Q: What does ML-DD-RSH-CAM give for Fe$_{\mathrm{S}}$ in Y$_3$FeAlS$_7$ (P6$_3$) (remark: further charges may be stable)?
A: The (0/-) level relative to the valence band maximum is 2.37 eV.